Surrogate-model predictions

Crystal & Space group & Case & Functional & Remark & Result \\
\hline
cubic CeO$_2$ & - & complex of gallium at the cerium position and zirconium at the cerium position & ML-DFT-HSE06 & - & binding energy (Ga$_\text{Ce}$[−3] + Zr$_\text{Ce}$[0] → (Ga$_\text{Ce}$–Zr$_\text{Ce}$)[−3], positive means attraction) 0.26 eV \\
diamond cubic Si & Fd-3m & interstitial Cr next to interstitial Na & surrogate DFT-HSE06 & - & binding energy (Cr$_\text{i}$[+1] + Na$_\text{i}$[+1] → (Cr$_\text{i}$–Na$_\text{i}$)[+2], positive means attraction) -0.18 eV \\
monoclinic InGaZnO$_4$ & P2/m & complex of iron at the gallium position and the fluorine interstitial, modeled as an ordered alloy & ML-predicted DFT-HSE06 & shallow levels aren't counted & donor level (+1/0) above E$_v$ 0.31 eV \\
AlN & - & complex of manganese at the aluminum position and sodium at the aluminum position & ML-estimated DFT-HSE06 & shallow levels aren't counted & triple acceptor level (−2/−3) above E$_v$ 3.72 eV \\
m-ZrO$_2$ & - & complex of niobium at the zirconium position and the sodium interstitial & ML-predicted DFT-HSE06 & shallow levels aren't counted & double donor level (+2/+1) above E$_v$ 3.57 eV \\
4H-SiC & - & complex of germanium at the carbon position and the oxygen interstitial & ML-estimated DFT-HSE06 & - & binding energy (Ge$_\text{C}$[+1] + O$_\text{i}$[+1] → (Ge$_\text{C}$–O$_\text{i}$)[+2], positive means attraction) 0.91 eV \\
bixbyite In$_2$O$_3$ & - & complex of phosphorus at the indium position and tungsten at the indium position & ML-predicted DFT-HSE06 & shallow levels aren't counted & transition level (+5/+3) above E$_v$ 1.61 eV \\
monoclinic HfO$_2$ & - & complex of lanthanum at the hafnium position and the nickel interstitial & estimated DFT-HSE06 & shallow levels aren't counted & double acceptor level (−1/−2) above E$_v$ 5.49 eV \\
zinc blende ZnS & F$\bar{4}$3m & complex of tungsten at the zinc position and the hydrogen interstitial & estimated DFT-HSE06 & - & binding energy (W$_\text{Zn}$[+2] + H$_\text{i}$[+1] → (W$_\text{Zn}$–H$_\text{i}$)[+3], positive means attraction) -0.83 eV \\
Ge & - & complex of an arsenic substitutional and a tellurium substitutional & estimated DFT-HSE06 & - & binding energy (neutral pair from neutral constituents, positive means attraction) 0.29 eV \\
ZnO & - & migration of the Re$_\text{Zn}$–V$_\text{Zn}$ pair, q = +3 & surrogate DFT-HSE06 & - & migration barrier 2.37 eV \\
CuAu-type In$_{0.5}$Ga$_{0.5}$As & - & complex of aluminum at the gallium position and the hydrogen interstitial, modeled as an ordered alloy & ML-DFT-HSE06 & - & binding energy (neutral pair from neutral constituents, positive means attraction) 0.06 eV \\
InP & - & complex of boron at the indium position and the carbon interstitial & ML-predicted DFT-HSE06 & shallow levels aren't counted & double donor level (+2/+1) above E$_v$ 0.65 eV \\
rutile SnO$_2$ & - & complex of tantalum at the tin position and the chlorine interstitial & surrogate DFT-HSE06 & - & binding energy (Ta$_\text{Sn}$[+1] + Cl$_\text{i}$[+1] → (Ta$_\text{Sn}$–Cl$_\text{i}$)[+2], positive means attraction) -0.12 eV \\
GaAs & - & migration of the tungsten interstitial, q = 0 & ML-estimated DFT-r2SCAN & - & migration barrier 1.24 eV \\
cubic C & Fd$\bar{3}$m & complex of a lattice vacancy and the fluorine interstitial & ML-estimated DFT-HSE06 & shallow levels aren't counted & triple acceptor level (−2/−3) above E$_v$ 4.9 eV \\
GaSb & - & migration of the cobalt interstitial, q = +1 & estimated DFT-r2SCAN & - & migration barrier 0.51 eV \\
zinc-blende GaP & F-43m & In on Ga's site next to a vacancy of P & ML-DFT-HSE06 & shallow levels aren't counted & triple acceptor level (−2/−3) above E$_v$ 2.12 eV \\
θ-Al$_2$O$_3$ & C2/m & complex of tin at the aluminum position and the lithium interstitial & surrogate DFT-HSE06 & - & binding energy (Sn$_\text{Al}$[−1] + Li$_\text{i}$[+1] → (Sn$_\text{Al}$–Li$_\text{i}$)[0], positive means attraction) 1.01 eV \\
GaN & - & complex of magnesium at the gallium position and the nitrogen vacancy & ML-predicted DFT-HSE06 & - & binding energy (Mg$_\text{Ga}$[−1] + V$_\text{N}$[+1] → (Mg$_\text{Ga}$–V$_\text{N}$)[0], positive means attraction) 0.95 eV \\
rhombohedral LaAlO$_3$ & - & complex of beryllium at the lanthanum position and gallium at the lanthanum position & ML-predicted DFT-HSE06 & - & binding energy (Be$_\text{La}$[−1] + Ga$_\text{La}$[−2] → (Be$_\text{La}$–Ga$_\text{La}$)[−3], positive means attraction) 0.35 eV \\
cubic CaF$_2$ & Fm$\bar{3}$m & complex of the calcium vacancy and the lithium interstitial & estimated DFT-HSE06 & - & binding energy (V$_\text{Ca}$[−1] + Li$_\text{i}$[+1] → (V$_\text{Ca}$–Li$_\text{i}$)[0], positive means attraction) 1.76 eV \\
alpha-quartz GeO$_2$ & P3$_1$21 & complex of zirconium at the germanium position and the germanium vacancy & ML-DFT-HSE06 & - & binding energy (E$_F$ at midgap, positive means attraction) 1.72 eV \\
zinc blende BAs & - & migration of the molybdenum interstitial, q = +3 & ML-DFT-r2SCAN & - & migration barrier 2.6 eV \\
zircon-type HfSiO$_4$ & - & complex of the oxygen vacancy and the beryllium interstitial & estimated DFT-HSE06 & - & binding energy (V$_\text{O}$[+2] + Be$_\text{i}$[+2] → (V$_\text{O}$–Be$_\text{i}$)[+4], positive means attraction) -1.1 eV \\
zircon-type ZrSiO$_4$ & - & migration of the nickel interstitial, q = +3 & surrogate DFT-r2SCAN & - & migration barrier 0.66 eV \\
HfZrO4 & Pc & La on Hf's site next to a vacancy of Hf, an ordered alloy & estimated DFT-HSE06 & - & binding energy (La$_\text{Hf}$[−1] + V$_\text{Hf}$[0] → (La$_\text{Hf}$–V$_\text{Hf}$)[−1], positive means attraction) 0.86 eV \\
Cu2O & Pn-3m & W on Cu's site next to a vacancy of Cu & ML-DFT-HSE06 & - & binding energy (neutral pair from neutral constituents, positive means attraction) 1.96 eV \\
cubic Sc$_2$O$_3$ & Ia$\bar{3}$ & complex of germanium at the scandium position and the nitrogen interstitial & ML-DFT-HSE06 & - & binding energy (Ge$_\text{Sc}$[+1] + N$_\text{i}$[−1] → (Ge$_\text{Sc}$–N$_\text{i}$)[0], positive means attraction) 1.06 eV \\
β-Ga$_2$O$_3$ & C2/m & complex of tin at the gallium position and the manganese interstitial & ML-DFT-HSE06 & - & binding energy (Sn$_\text{Ga}$[+1] + Mn$_\text{i}$[+3] → (Sn$_\text{Ga}$–Mn$_\text{i}$)[+4], positive means attraction) -1.26 eV \\
zinc-blende CdTe & F-43m & Br on Te's site next to Ti on Cd's site & ML-DFT-HSE06 & shallow levels aren't counted & double donor level (+2/+1) above E$_v$ 0.34 eV \\
beta-Si$_3$N$_4$ & - & complex of aluminum at the silicon position and the oxygen interstitial & surrogate DFT-HSE06 & shallow levels aren't counted & acceptor level (0/−1) above E$_v$ 0.95 eV \\